# Learned estimates of DFT results for real and hypothetical materials

In0.125Ga0.875As0.1875Sb0.8125/In0.625Al0.125Ga0.25As, pseudomorphic on InP(001) by ML-HSE06 + spin-orbit coupling (remark: this method failed a lab check) -> hole barrier from the first layer into the second 0.79 eV
Pd3Te8 (R-3), (02-21) face by ML-RPBE -> adsorption energy of CO by RPBE -0.08 eV
Na7GdCu2O6F23 (Cmmm) by ML-r2SCAN meta-GGA -> predicted band gap 0.07 eV
natisite-type TiLi2SiO5 by ML-r2SCAN meta-GGA -> energy of formation -2.94 eV/atom